P-3m1 Ag2BaS2(0001) on C2/m TaAs2(100) was studied in ML-r²SCAN+rVV10 (remark: this method failed a lab check), where its interfacial work of separation equals 1.10 J/m^2.